Estimates, from a fitted model

Columns: ML-estimated transverse sound velocity [km·s⁻¹]; ML-estimated volume per atom [Å³ per atom]; ML-estimated total thermal conductivity [W/(m K)]; ML-estimated Debye temperature Θ_D [kelvins]
Si4C, 5.9, 15.41, 53, 754